Surrogate-model predictions

We ran estimated HSE06 on one Lu atom in place of a host Hf atom as a nearest neighbour of Al on the Hf sublattice in monoclinic HfO2 and found that its complex binding energy with E_F at mid-gap is -0.01 eV.

When a complex of Na at a Zr site and a Cr_i interstitial in m-ZrO2 is calculated with ML-HSE06, the complex binding energy with E_F at the host's own trapped hole's level is 0.4 eV.

When the Y-on-Ga substitution directly beside Cd at a site normally held by Ga in wurtzite GaN is calculated with ML-predicted HSE06 (remark: shallow levels aren't counted), the (+1/0) level measured from the valence band maximum is 0.01 eV.

When Be on Ga's site next to interstitial Cr in zinc-blende GaAs is calculated with ML-predicted HSE06, the neutral complex dissociation energy is 1.55 eV.